Calculated results with some random noise added

approximate HSE06 run on wurtzite AlN in P63mc, Ge_Al substitution paired with a vacancy on the Al site finished: transition level above valence band (+2/+1) = 0.11 eV
approximate HSE06 run on diamond-cubic Ge, S replacing a Ge atom finished: (+1/0) level measured from the valence band maximum = 0.32 eV
approximate HSE06 run on baddeleyite-type HfO2, N_O-Ti_Hf complex finished: transition level above valence band (+3/+2) = 2.03 eV
approximate HSE06 run on silicon, S_Si-S_Si pair finished: position of the +1/0 level above the VBM = 1.15 eV
approximate HSE06 run on wurtzite GaN, Fe on Ga's site next to Zn on Ga's site finished: ε(0/-1) referenced to the valence band edge = 0.73 eV